Rough figures, taken from calculations and perturbed at random

IGZO in P2/m, #10, O_i–O_i center, chemically ordered alloy by approximate HSE06 (remark: O_i–O_i(-4) may not be converged; at or just beyond a band edge in HSE06) => (2-/4-) transition level above the valence band 3.41 eV
alpha-gallium nitride, V_Ga–V_N center by approximate HSE06 => (+/0) donor level above the valence band 1.05 eV
alpha-Al2O3 in R-3c, N on O's site next to N on O's site by approximate HSE06 => (+/0) donor level above the valence band 2.99 eV
polar orthorhombic hafnium oxide in Pca2_1, #29, V_Hf–V_O center by approximate HSE06 (remark: the host may rearrange around v_Hf–v_O(+2); a lower state of v_Hf–v_O(+2) may be missing; the host may rearrange around v_Hf–v_O(+1)) => (2+/+) double donor level above the valence band 1.54 eV
carbon in Fd-3m, #227, Be_C–V_C center by approximate HSE06 (remark: Be_C–v_C(-3) may not be converged) => (2-/3-) triple acceptor level above the valence band 4.86 eV
wurtzite AlN in P63mc, Hf on Al's site next to a vacancy of N by approximate HSE06 => (+/0) donor level above the valence band 3.66 eV